Learned estimates of DFT results (not calculations).

The (21-31) surface of Hf3O (R-3c) was studied in ML-r²SCAN, where its E$_{vac}$ − E$_{F}$ equals 3.7 eV.